Rough figures, taken from calculations and perturbed at random

## wurtzite ZnO (P6_3mc, #186), H_i-Si_Zn
approximate HSE06 results
association energy for Fermi level in the middle of the gap (isolated defects minus complex): -0.82 eV

## beta-Si3N4, Ti_Si-Mg_Si
approximate HSE06 results
association energy for neutral pair from neutral constituents (isolated defects minus complex): 0.67 eV